Surrogate-model predictions

estimated HSE06 hybrid DFT gives the Li–Nb complex (Li_{Si}–Nb_{Si}) in low quartz (SiO₂) a pair binding energy for (Li_{Si}-Nb_{Si})[-] from Li_{Si}[2-] + Nb_{Si}[+] (positive = bound) of 2.93 eV.
surrogate HSE06 hybrid DFT gives the Si–Te complex (Si_{C}–Te_{Si}) in 4H-SiC (P6₃mc) a pair binding energy for (Si_{C}-Te_{Si})[0] from Si_{C}[0] + Te_{Si}[0] (positive = bound) of 0.72 eV.
ML-HSE06 hybrid DFT predicts that Ba on Zr's site next to Ga on Zr's site in monoclinic ZrO2 (P21/c) has a pair binding energy for neutral pair from neutral constituents (positive = bound) of 1.72 eV.
estimated r2SCAN meta-GGA predicts that the Cu–vacancy pair moving on the B sublattice in zinc-blende BAs (F-43m) (singly negative) has a migration barrier of 3.46 eV.
ML-predicted HSE06 hybrid DFT predicts that the Si–W complex (Si_{Ga}–W_{Ga}) in β-Ga₂O₃ has a pair binding energy for (Si_{Ga}-W_{Ga})[2+] from Si_{Ga}[+] + W_{Ga}[+] (positive = bound) of -0.34 eV.
ML-HSE06 hybrid DFT gives the Ge–Li complex (Ge_{Al}–Liᵢ) in zincblende AlAs (F-43m) a pair binding energy for (Ge_{Al}-Liᵢ)[2+] from Ge_{Al}[+] + Liᵢ[+] (positive = bound) of -0.39 eV.
ML-predicted HSE06 hybrid DFT gives the vacancy–K complex (Vac_{Ge}–Kᵢ) in diamond-cubic Ge (Fd-3m) a pair binding energy for Fermi level at the valence band maximum (positive = bound) of 0.76 eV.
ML-predicted HSE06 hybrid DFT predicts that interstitial Mo (Moᵢ) diffusion in CdTe (F-43m) (zinc-blende, neutral charge state) has a migration barrier of 0.86 eV.
ML-HSE06 hybrid DFT predicts that the Ba–Si complex (Ba_{Ga}–Si_{As}) in zincblende GaAs (F-43m) (remark: shallow levels aren't counted) has an ε(+/0) − Ev of 0.1 eV.
surrogate HSE06 hybrid DFT gives As on N's site next to Ti on Al's site in wurtzite AlN (P63mc) a pair binding energy for (As_{N}-Ti_{Al})[+] from As_{N}[0] + Ti_{Al}[+] (positive = bound) of 0.47 eV.
surrogate HSE06 hybrid DFT predicts that Se on N's site next to interstitial Mn in BN (F-43m) has a pair binding energy for (Se_{N}-Mnᵢ)[+] from Se_{N}[+] + Mnᵢ[0] (positive = bound) of 0.43 eV.
estimated r2SCAN meta-GGA predicts that interstitial W (Wᵢ) diffusion in YOF (R-3m) (rhombohedral, 2+ charge state) has a migration barrier of 1.76 eV.